Estimated by a model fitted to DFT

{"formula": "HfZrO4", "sg": "Pc", "case": "Ca on Zr's site next to interstitial Li, an ordered alloy", "xc": "surrogate hybrid DFT (HSE06)", "remark": "shallow levels aren't counted", "(+/-) CTL above the VBM [eV]": 1.02}